Predictions of a model fitted to DFT for known or invented materials

Calculations on La₂SnTeO₆ [P-31c, trigonal] with ML-DFT (r2SCAN) yield a ⟨ωph⟩ of 274 cm^-1.
Calculations on ErTeF [P4/nmm, tetragonal] (at 300 K) with ML-DFT (r2SCAN) yield a median phonon lifetime (heat-carrying modes) of 6 ps.
Calculations on C14H22Cl4As4 [P-1] with ML-r2SCAN+SOC yield a coefficient α of the SOC-induced valence-band spin splitting of 0.000 eV Å.
With ML-DFT (r2SCAN), we obtain for NbW₃Mo₂ [Imma, orthorhombic] a ħω of the lowest plasmon of 12 eV.
With ML-DFT (r2SCAN), we obtain for Be₄Nb₃V [P4/mmm, tetragonal] a speed of longitudinal sound waves of 6.8 km s⁻¹.
Calculations on CaSiIn [P-62m, hexagonal] with ML-DFT (r2SCAN) yield a ħω of the lowest plasmon of 13 eV.
Calculations on a neutral Pt vacancy in PtAg₄Zn₅ [P4/mmm, tetragonal] (Pt-rich) with ML-DFT (r2SCAN) yield an unrelaxed formation energy E_f of 1.8 eV.
With ML-DFT (r2SCAN), we obtain for the (001) surface of CaBiO(NO4) [P-1] a direction-averaged surface stress (tensile positive) of 0.3 N/m.
Calculations on Hf₂InPdPt₂Al₃ [Amm2, orthorhombic] with ML-DFT (r2SCAN) yield a Fermi-level density of states of 0.22 per eV per atom.
Calculations on Ra3Os2O7 [I4/mmm] with ML-DFT (r2SCAN) yield an interband ε2 at 0.75 eV of 3.2.
Calculations on CaBa4 [Imma] with ML-DFT (r2SCAN) yield an interband ε2 at 1.5 eV of 15.
Calculations on CaMn₂B₄PbO₁₂ [C2, monoclinic] with ML-r2SCAN+U yield a V/N of 11 Å3/atom.